# ML estimates (not first-principles results)

Formula & Space group & Functional & Total (electronic + ionic) dielectric constant \\
\hline
tetragonal CaTlSF & P4/nmm & ML-r2SCAN meta-GGA & 32.0 \\
monoclinic ZrVO$_3$N & P2$_1$/c & ML-HSE06 hybrid DFT & 26.7 \\